CsEr4BiS4O5 (space group P1) / ML-HSEsol / ε_s 15.0
MnS6F2 (space group C2/m) / ML-r²SCAN+rVV10 and HSE06 / ε_s 6.9
Cd2HgTe3 (space group Pnnm) / ML-r2SCAN / ε_s 14.0
Ba2YHO3 (space group P4/nmm) / ML-r2SCAN / ε_s 23.6
YGaF6 (space group R-3) / ML-r²SCAN+U, with HSE06's ε∞ / ε_s 6.23
Mg3Al2Zn3As6 (space group Pmn21) / ML-r²SCAN and r²SCAN+rVV10 / ε_s 16.8
Cd3Se2SO12 (space group F-43m) / ML-r2SCAN / ε_s 8.2
ScAlW4O15 (space group P21/c) / ML-r²SCAN+U, with HSE06's ε∞ / ε_s 7.8